Ca2Ag3Sn (Pnma) was studied in ML-r²SCAN, where its shear modulus of elasticity equals 22 GPa.